Estimates for ideal, clean interfaces

Calculations on a Sn (110) [I41/amd]/LiTl (111) [Pm-3m] stack with surrogate r²SCAN+rVV10 yield an ideal work of separation of 1.33 J m⁻².
Calculations on a CaTe (100) [Fm-3m]/RuSi (100) [P213] stack with surrogate r²SCAN+rVV10 yield an ideal work of separation of 1.49 J m⁻².
Calculations on a LaRh (010) [Cmcm]/YSF (10-10) [P63/mmc] stack with surrogate r²SCAN+rVV10 (remark: this method failed a lab check: work of separation) yield an ideal work of separation of 1.09 J m⁻².
With surrogate r²SCAN+rVV10, we obtain for I4/mmm Y2BiO2(001) on Fm-3m KH(100) (remark: this method failed a lab check: work of separation) an ideal work of separation of 0.8 J m⁻².
Calculations on R-3m PtCoO2(11-20) on Pnma Pt2Ge3(100) with surrogate r²SCAN+rVV10 yield an ideal work of separation of 2.57 J m⁻².
With surrogate r²SCAN+rVV10, we obtain for a Bi2In4S9 (100) [P21/m]/SrTiN2 (001) [P4/nmm] stack an ideal work of separation of 0.57 J m⁻².
With surrogate r²SCAN+rVV10, we obtain for Pm-3m CoAl(110) on P21/m MoTe2(001) an ideal work of separation of 1.12 J m⁻².
With surrogate r²SCAN+rVV10, we obtain for Pnma Ni2Ge(101) on Fm-3m BaS(100) (remark: this method failed a lab check: work of separation) an ideal work of separation of 1.19 J m⁻².
With surrogate r²SCAN+rVV10, we obtain for a SrTl (110) [Pm-3m]/CdGeAs2 (110) [I-42d] stack (remark: this method failed a lab check: work of separation) an ideal work of separation of 1.4 J m⁻².
Calculations on a CsF (100) [Fm-3m]/CdZnTe2 (001) [P-4m2] [zincblende (100)] stack with surrogate r²SCAN+rVV10 yield an ideal work of separation of 0.32 J m⁻².
With surrogate r²SCAN+rVV10, we obtain for a Nb3Pt (111) [Pm-3n]/DyH2 (111) [Fm-3m] stack an ideal work of separation of 2.81 J m⁻².
Calculations on a SrMg (100) [Pm-3m]/PtAl (110) [P213] stack with surrogate r²SCAN+rVV10 yield an ideal work of separation of 2.98 J m⁻².
Calculations on an YB4 (100) [P4/mbm]/TiAl (001) [P4/mmm] stack with surrogate r²SCAN+rVV10 yield an ideal work of separation of 3.15 J m⁻².
Calculations on a TiRu (111) [Pm-3m]/ZnS (110) [F-43m] stack with surrogate r²SCAN+rVV10 (remark: this method failed a lab check: work of separation) yield an ideal work of separation of 2.25 J m⁻².
With surrogate r²SCAN+rVV10, we obtain for CoAl (110)/Ta-terminated tungsten carbide-structured TaN (0001) (remark: this method has passed no lab check, and failed one on pairs that react) an ideal work of separation of 5.15 J m⁻².
With surrogate r²SCAN+rVV10, we obtain for P42/n Zr3Si(100) on Pnma IrGe(011) an ideal work of separation of 4.14 J m⁻².
Calculations on Pnma LaYO3(100) on Pnma LaScO3(001) with surrogate r²SCAN+rVV10 yield an ideal work of separation of 2.66 J m⁻².
With surrogate r²SCAN+rVV10, we obtain for Fd-3m LiGa(110) on Pbcn Rh2O3(010) (remark: this method failed a lab check: work of separation) an ideal work of separation of 2.72 J m⁻².
With surrogate r²SCAN+rVV10, we obtain for an YSi2 (001) [I41/amd]/CuAl2 (101) [I4/mcm] stack an ideal work of separation of 2.34 J m⁻².
Calculations on I4/mcm RbN3(100) on Pnma SrTa2O6(101) with surrogate r²SCAN+rVV10 yield an ideal work of separation of 0.71 J m⁻².
Calculations on Cmcm NiB(010) on Im-3m Cs(110) with surrogate r²SCAN+rVV10 yield an ideal work of separation of 0.93 J m⁻².
Calculations on P21/m ZrSe3(001) on C2/m Zn2V2O7(021) with surrogate r²SCAN+rVV10 yield an ideal work of separation of 0.23 J m⁻².
With surrogate r²SCAN+rVV10, we obtain for a P (010) [Cmce]/Ba2PbO4 (001) [I4/mmm] stack an ideal work of separation of 0.6 J m⁻².
With surrogate r²SCAN+rVV10, we obtain for P63/mmc Ti2AlN(0001) on Fm-3m LaS(100) an ideal work of separation of 2.1 J m⁻².